crystal, symmetry, case, method, remark, result
PtSb on Si(111), -, -, ML-r²SCAN with HSE06 band edges, this method failed a lab check, electron barrier 0.70 eV
"rhombohedral CdCl2(0001) contacted by hexagonal Mg(10-10), lattice match 2", -, -, ML-r²SCAN+rVV10 with HSE06 band edges, this method failed a lab check, electron barrier 0.10 eV
"amorphous titanium-magnesium-lead (79 at.% Ti, 11 at.% Mg and 10 at.% Pb)", -, -, ML-DFT-r2SCAN, a learned potential made the glass; the modulus is about 15% above a fully relaxed glass's, Young's modulus 80 GPa
Sc2RhAu, P4/mmm, -, ML-DFT-r2SCAN, -, formation energy -0.94 eV per atom
RbSn2Cl5, I4/mcm, "Rb and Sn on each other's sites, charge: 0", ML-r²SCAN+rVV10, -, energy to exchange two nearby atoms 0.35 eV
S2Zr5N3, R-3m, (02-21) surface, ML-DFT-r2SCAN, -, surface energy 1.52 J/m²
YWN3, C2/c, Li interstitial, ML-DFT-HSE06, further charges may be stable, transition level above valence band (+1/0) 3.05 eV
cubic K2Se(110) on top of zinc-blende BN(110), -, -, ML-r²SCAN+rVV10 with HSE06 band edges, -, valence offset (film less substrate) 1.18 eV
LaScO3–K0.5Ag0.5Nb0.5Sb0.5O3 heterointerface (substrate: PrScO3(001)), -, -, an ML model of a dielectric-dependent hybrid + spin-orbit coupling, this method failed a lab check, hole barrier from the first layer into the second -0.11 eV
Ir in the Pd matrix (T = 550 K), -, -, ML-DFT-r2SCAN, -, free energy of segregation to grain boundaries -0.14 eV
SrGeF6, Fm-3m, -, ML-DFT-r2SCAN, -, formation energy -3.31 eV per atom
Mo3N on amorphous HfO2, -, -, ML-DFT-r2SCAN, a learned potential made the glass; this method failed a lab check, effective work function 3.90 eV